Approximate values from a learned model for real and hypothetical materials (not first-principles results):

According to ML-r2SCAN+rVV10, Ta (110) on top of LaRu2 (110) (remark: this method failed a lab check) has an ideal work of separation (W_sep) of 4.60 J m⁻².

According to ML-r2SCAN+rVV10, Pb (110) on top of AlO2H (100), fit 2 (remark: this method failed a lab check) has an ideal work of separation (W_sep) of 0.32 J m⁻².

According to ML-r2SCAN+rVV10, Cu (100) on top of Sr3P2O8 (01-12) (remark: this method failed a lab check) has an ideal work of separation (W_sep) of 0.72 J m⁻².

At the ML-r2SCAN+rVV10 level, Pnma SrCaSi(100) on I-42d AgAlTe2(110) (remark: this method failed a lab check) shows an ideal work of separation (W_sep) of 1.17 J m⁻².

According to ML-r2SCAN+rVV10, Al (110) on top of Bi2MoO6 (110) (remark: this method failed a lab check) has an ideal work of separation (W_sep) of 1.56 J m⁻².

According to ML-r2SCAN+rVV10, P-4m2 InGaSb2(100) [zincblende (110)] on I-42d CuInSe2(110) (remark: this method failed a lab check) has an ideal work of separation (W_sep) of 0.66 J m⁻².

At the ML-r2SCAN+rVV10 level, TmAu (100) on top of AlNbO4 (20-1) (remark: this method failed a lab check) shows an ideal work of separation (W_sep) of 2.19 J m⁻².

At the ML-r2SCAN+rVV10 level, TeO2 (100) on top of K2Te (110), fit 2 (remark: this method failed a lab check) shows an ideal work of separation (W_sep) of 0.69 J m⁻².

At the ML-r2SCAN+rVV10 level, Pnma SnSe(100) on P41212 TeO2(101) (remark: this method failed a lab check) shows an ideal work of separation (W_sep) of 0.39 J m⁻².

At the ML-r2SCAN+rVV10 level, Na (110) on top of hexagonal CdS (11-20) (remark: this method failed a lab check) shows an ideal work of separation (W_sep) of 0.88 J m⁻².

At the ML-r2SCAN+rVV10 level, YB4 (100) on top of TiSi2 (001) (Fddd) (remark: this method failed a lab check) shows an ideal work of separation (W_sep) of 2.66 J m⁻².

At the ML-r2SCAN+rVV10 level, Tc (0001) on top of SrIn2O4 (001) (remark: this method failed a lab check) shows an ideal work of separation (W_sep) of 1.98 J m⁻².

According to ML-r2SCAN+rVV10, InSb (110) on top of AlP (110) (remark: this method failed a lab check) has an ideal work of separation (W_sep) of 0.64 J m⁻².

At the ML-r2SCAN+rVV10 level, P63/mmc AgCoO2(0001) on P4/nmm BaHfN2(001) (remark: this method failed a lab check) shows an ideal work of separation (W_sep) of 1.82 J m⁻².

According to ML-r2SCAN+rVV10, MgCN2 (01-12) on top of SrTiO3 (110) (remark: this method failed a lab check) has an ideal work of separation (W_sep) of 0.90 J m⁻².

At the ML-r2SCAN+rVV10 level, TiSe2 (0001) on top of TiN (100) (remark: this method failed a lab check) shows an ideal work of separation (W_sep) of 1.11 J m⁻².

At the ML-r2SCAN+rVV10 level, I-42d AgInS2(101) on P63/mmc WS2(0001) (remark: this method failed a lab check) shows an ideal work of separation (W_sep) of 0.24 J m⁻².

According to ML-r2SCAN+rVV10, V3Sb (110) on top of LiZnN (100) (remark: this method failed a lab check) has an ideal work of separation (W_sep) of 4.42 J m⁻².

At the ML-r2SCAN+rVV10 level, BaI2 (001) on top of NaI (100) (remark: this method failed a lab check) shows an ideal work of separation (W_sep) of 0.31 J m⁻².

At the ML-r2SCAN+rVV10 level, GaP (100) on top of Bi2GeO5 (110), fit 2 (remark: this method failed a lab check) shows an ideal work of separation (W_sep) of 1.38 J m⁻².

According to ML-r2SCAN+rVV10, Rb2S3 (010) on top of SrTiO3 (110) (remark: this method failed a lab check) has an ideal work of separation (W_sep) of 0.62 J m⁻².

At the ML-r2SCAN+rVV10 level, HoMg (110) on top of trigonal SiO2 (10-10), fit 2 (remark: this method failed a lab check) shows an ideal work of separation (W_sep) of 3.34 J m⁻².

According to ML-r2SCAN+rVV10, Pm-3m Pd3Sn(100) on Fm-3m PbTe(110) (remark: this method failed a lab check) has an ideal work of separation (W_sep) of 1.99 J m⁻².

At the ML-r2SCAN+rVV10 level, I4/mmm SrGa4(112) on P-4m2 CdZnTe2(001) [zincblende (100)] (remark: this method failed a lab check) shows an ideal work of separation (W_sep) of 0.78 J m⁻².